Machine-learning estimates, not calculations

{"compound": "YIr2(111) (Fd-3m)/RbLaO2(10-14) (R-3m)", "method": "surrogate r²SCAN+rVV10", "remark": "this method failed a lab check: work of separation", "work of separation per unit area [J/m^2]": 1.06}
{"compound": "P4/mmm CuAu(110) on Fd-3m MgCu2(111)", "method": "surrogate r²SCAN+rVV10", "work of separation per unit area [J/m^2]": 2.91}
{"compound": "Pm(0001) (P63/mmc)/TiPtSn(110) (F-43m)", "method": "surrogate r²SCAN+rVV10", "remark": "this method failed a lab check: work of separation", "work of separation per unit area [J/m^2]": 2.91}
{"compound": "ZrW2(100) (Fd-3m)/ZnO(11-20) (P63mc)", "method": "surrogate r²SCAN+rVV10", "remark": "this method failed a lab check: work of separation", "work of separation per unit area [J/m^2]": 3.13}
{"compound": "Ti3InN(110) (Pm-3m)/Ti8C5(0001) (R-3m)", "method": "surrogate r²SCAN+rVV10", "work of separation per unit area [J/m^2]": 4.26}
{"compound": "CoGe2(110) (Cmce)/WN(10-10) (P-6m2)", "method": "surrogate r²SCAN+rVV10", "work of separation per unit area [J/m^2]": 1.77}
{"compound": "Al(110) (Fm-3m)/Ti3AlC(110) (Pm-3m)", "method": "surrogate r²SCAN+rVV10", "work of separation per unit area [J/m^2]": 4.37}
{"compound": "FeRh(111) (Pm-3m)/CoSi(100) (P213)", "method": "surrogate r²SCAN+rVV10", "work of separation per unit area [J/m^2]": 3.63}